Machine-learning estimates, not calculations

When the vacancy-potassium pair (V_{Ge}–K_{i}) in zinc-blende SiGe (F-43m) (chemically ordered alloy) is calculated with ML-predicted HSE, the binding energy (positive if they attract) (between neutral defects) is 1.72 eV.
When the iron-iron pair (Fe_{i}–Fe_{i}) in Si (elemental silicon) is calculated with ML-predicted HSE, the binding energy (positive if they attract) (between neutral defects) is 0.35 eV.
When the arsenic-magnesium pair (As_{Al}–Mg_{Al}) in α-aluminum(III) oxide (R-3c) is calculated with ML-estimated HSE, the binding energy (positive if they attract) (Fermi level at mid-gap) is 0.58 eV.
When the carbon-manganese pair (C_{As}–Mn_{i}) in GaAs (gallium monoarsenide) is calculated with estimated HSE, the binding energy (positive if they attract) (C_As(-1) + Mn_i(+2) → C_As–Mn_i(+1)) is 0.89 eV.